Estimates, from a fitted model

Columns: ML-estimated phononic thermal conductivity [W/(m K)]; ML-estimated incompressibility [GPa]; ML-estimated maximum zone-centre phonon frequency [cm⁻¹]; ML-estimated heat of formation [eV/atom]
Nd₀.₈₅Fe₄Sb₁₁.₄As₀.₆: 1.23 91 258 -0.21
K₅Mg₃SnSb₃P₂: 1.19 25.3 305 -0.60
FeAs₂Se: 6.8 74 317 -0.30
Bi₂SF: 1.15 49.0 278 -0.9
Pb₀.₉₉Nb₀.₀₁Se: 1.73 52 40.9 -0.50
LiHgP₀.₀₆As₀.₉₄: 1.01 51 308 -0.33
K₄MgAs₂: 0.80 16.9 348 -0.57
Ag₀.₉₄GaZn₀.₀₆Se₂: 0.69 53 256 -0.52
SmGeP₃: 2.99 72 411 -0.76
Ru0.8Ir0.2PdSb6: 1.49 87 217 -0.27
Sc₁₅Sb₁₂RuSe₆: 2.65 68 263 -1.3
RbInSb₄: 0.84 22.1 192 -0.24
Ca3Zn8Si2As4P6: 2.49 66 428 -0.60
Ca₀.₉₈Fe₃.₉Co₀.₁Sb₁₂.₀₈: 1.58 90 255 -0.19
HfSnGe: 5.5 111 221 -0.51
Ca₁₂Be₃Sb₁₀: 1.56 43.5 427 -0.9
K₂HgSnTe₄: 0.402 17.1 195 -0.63
AgGa2.25In0.75As2Se2 (P-4m2): 1.65 59 274 -0.44
BiPSe₂Te: 0.72 36.6 409 -0.18
TmAlPd₂: 3.39 122 250 -0.9
GeBi3CrTe7: 0.59 38.1 177 -0.22
Pt0.92Ag0.08Te (R-3m): 3.36 80 185 -0.28
KBSe₃: 0.82 17.0 768 -0.63
TaIrO4: 30.4 261 834 -2.1